compound  space group  theory  result
C₆H₈AgBaF₄N₄  P1̄  ML-r2SCAN+rVV10 shifted to the HSE06 gap  theoretical maximum power conversion efficiency of a 0.5 μm thick solar cell from direct absorption 0.1 %
ZnSiF₆  P1̄  ML-r2SCAN+U  average volume per atom 11.0 Å^3/atom